Estimates for ideal, clean interfaces

tetragonal TaAs(103)/orthorhombic Cr3C(011) interface by ML-predicted r2SCAN+rVV10 → work of interfacial separation 3.6 J/m²
tetragonal Nb21S8(100)/tetragonal Sr4As2O(001) interface by ML-predicted r2SCAN+rVV10 (remark: this method failed a lab check: work of separation) → work of interfacial separation 1.1 J/m²
trigonal Ta2C(0001)/rhombohedral YOF(0001) interface by ML-predicted r2SCAN+rVV10 (remark: this method failed a lab check: work of separation) → work of interfacial separation 0.7 J/m²
cubic Ir2P(110)/orthorhombic Ir2Si(100) interface by ML-predicted r2SCAN+rVV10 → work of interfacial separation 3.9 J/m²
hexagonal Y5Si3(0001)/hexagonal ZrB2(0001) interface by ML-predicted r2SCAN+rVV10 → work of interfacial separation 3.7 J/m²
orthorhombic Nb2C(100)/tetragonal CrO2(100) interface by ML-predicted r2SCAN+rVV10 → work of interfacial separation 3.2 J/m²
cubic ScAl3(110)/rhombohedral CaPtF6(01-12) interface by ML-predicted r2SCAN+rVV10 (remark: this method failed a lab check: work of separation) → work of interfacial separation 4.5 J/m²
P6/mmm LaCu2(10-11) on P-4m2 AlGaAs2(100) [zincblende (110)] by ML-predicted r2SCAN+rVV10 (remark: this method failed a lab check: work of separation) → work of interfacial separation 1.5 J/m²
orthorhombic Li2PdO2(001)/monoclinic Ba2Bi2O5(10-1) interface by ML-predicted r2SCAN+rVV10 → work of interfacial separation 0.7 J/m²
hexagonal CrSb(10-10)/rhombohedral InSe(0001) interface by ML-predicted r2SCAN+rVV10 (remark: this method failed a lab check: work of separation) → work of interfacial separation 0.1 J/m²
hexagonal Zr3Al3C5(0001)/cubic Co2MnGa(110) interface by ML-predicted r2SCAN+rVV10 → work of interfacial separation 3.3 J/m²
hexagonal TaB2(0001)/rhombohedral RbHoO2(10-11) interface by ML-predicted r2SCAN+rVV10 (remark: this method failed a lab check: work of separation) → work of interfacial separation 0.9 J/m²
orthorhombic Cu3Al(001)/cubic Ni3Si(111) interface by ML-predicted r2SCAN+rVV10 → work of interfacial separation 3.8 J/m²
cubic SnTe(111)/hexagonal CdSe(0001)A interface by ML-predicted r2SCAN+rVV10 → work of interfacial separation 0.5 J/m²
tetragonal Ca4P2O(101)/monoclinic ZnSiO3(100) interface by ML-predicted r2SCAN+rVV10 → work of interfacial separation 1.9 J/m²
W(110) [Im-3m]/cubic SrF2(111) interface by ML-predicted r2SCAN+rVV10 (remark: this method failed a lab check: work of separation) → work of interfacial separation 0.6 J/m²
cubic YbHg(100)/trigonal Ta2N(11-2-1) interface by ML-predicted r2SCAN+rVV10 → work of interfacial separation 2.3 J/m²
cubic VTc(100)/orthorhombic Ga(111) interface by ML-predicted r2SCAN+rVV10 → work of interfacial separation 4.2 J/m²
tetragonal MnIr(101)/cubic CdTe(111)B interface by ML-predicted r2SCAN+rVV10 (remark: this method failed a lab check: work of separation) → work of interfacial separation 1.7 J/m²
P63/mcm Ti5Si3(10-10) on Pm-3m Ti3AlC(110) by ML-predicted r2SCAN+rVV10 → work of interfacial separation 5.1 J/m²
tetragonal FePt(001)/tetragonal Ni2B(110) interface by ML-predicted r2SCAN+rVV10 → work of interfacial separation 4.5 J/m²
hexagonal AlTi4N3(0001)/cubic SrTe(100) interface by ML-predicted r2SCAN+rVV10 (remark: this method failed a lab check: work of separation) → work of interfacial separation 1.3 J/m²
Fm-3m ScSb(100) on C2/m NbAs2(20-1) by ML-predicted r2SCAN+rVV10 → work of interfacial separation 1.2 J/m²
Im-3m Ta(100) on Fm-3m KI(110) by ML-predicted r2SCAN+rVV10 (remark: this method failed a lab check: work of separation) → work of interfacial separation 0.5 J/m²